Ba2Pd3 (Cmce) / ML-r²SCAN / volume 25.6 Å³ per atom
Nb3RuIn7 (I4/mmm) / ML-r²SCAN / permittivity at 633 nm (ε1) 6.3
Pr4BiSb2 (I-42d) / ML-r2SCAN+rVV10 / states at the Fermi level 0.91 per eV per atom
Ge–Si–Te glass (26 at.% Ge, 21 at.% Si and 53 at.% Te) / ML-r2SCAN+rVV10 (remark: a learned potential made the glass) / mean coordination 2.9
SmMn4Rh (F-43m) / ML-r²SCAN / transverse sound speed 2.48 km/s
Ca2SeS (Pmmn) / ML-r²SCAN / estimated gap slope with log volume 2.41 eV
Na2In2SiS6 (Cc) / ML-r²SCAN / largest harvesting figure 1.87 GPa
Hf2RhLaSi2 (Pmc21) / ML-r²SCAN / interband ε2 (1.5 eV) 22.9